La₂LuGe₆ (space group Amm2)
functional: ML-r²SCAN
ε_2^inter(0.75 eV): 49.5

MgAg₉Zn₂ (space group P4/mmm)
functional: ML-r²SCAN
ε_2^inter(0.75 eV): 19.0

CaPd₄P₂ (space group P4₂/mnm)
functional: ML-r²SCAN
ε_2^inter(0.75 eV): 52

La₂MgCu (space group P4/mmm)
functional: ML-r²SCAN
ε_2^inter(0.75 eV): 39.9

Hf₄C₂Te (space group P4̄m2)
functional: ML-r²SCAN
ε_2^inter(0.75 eV): 38.1

Ca₃La₁₂Ge₂Te₄Se₃ (space group Cc)
functional: ML-r²SCAN+rVV10
ε_2^inter(0.75 eV): 32.0

YPtAu2 (space group P4/mmm)
functional: ML-r²SCAN
ε_2^inter(0.75 eV): 20.1

Hf₃Ag₂Ge₄ (space group C2/m)
functional: ML-r²SCAN
ε_2^inter(0.75 eV): 39.5

La₂Ge₄Si₃Sb (space group P4̄m2)
functional: ML-r²SCAN
ε_2^inter(0.75 eV): 59

Zr₂Rh₃Si (space group Cm)
functional: ML-r²SCAN
ε_2^inter(0.75 eV): 47.6

Ni₂Hf₂AuZn₂ (space group C2/m)
functional: ML-r²SCAN
ε_2^inter(0.75 eV): 47.4

SrPd₄In₃ (space group R3̄m)
functional: ML-r²SCAN
ε_2^inter(0.75 eV): 32.5

Y₃I₂Al₇ (space group R3̄m)
functional: ML-r²SCAN
ε_2^inter(0.75 eV): 40.8

VMnIrAl (space group F4̄3m)
functional: ML-r²SCAN
ε_2^inter(0.75 eV): 2.07

CrGaAl₅ (space group P4/mmm)
functional: ML-r²SCAN
ε_2^inter(0.75 eV): 53

SrYRh₂Zn (space group Imm2)
functional: ML-r²SCAN
ε_2^inter(0.75 eV): 31.9

Nb₆Zr₆N (space group Fd3̄m)
functional: ML-r²SCAN
ε_2^inter(0.75 eV): 75

Y₆Mg₅Sc₂Ga₃ (space group P4/nmm)
functional: ML-r²SCAN
ε_2^inter(0.75 eV): 47.0

CaPd₃P (space group P4mm)
functional: ML-r²SCAN
ε_2^inter(0.75 eV): 25.7

Y₂Ga₈Ni₅Sn₄Rh₄ (space group P6̄)
functional: ML-r²SCAN
ε_2^inter(0.75 eV): 49.4

Y₂₀Al₆Sb₃As₂P (space group I4/mcm)
functional: ML-r²SCAN
ε_2^inter(0.75 eV): 37.0

InReMo (space group I4/mmm)
functional: ML-r²SCAN
ε_2^inter(0.75 eV): 18.7

LaPdZn₂Ga (space group Imm2)
functional: ML-r²SCAN
ε_2^inter(0.75 eV): 58

SrYTaGa₂ (space group I4̄m2)
functional: ML-r²SCAN
ε_2^inter(0.75 eV): 28.6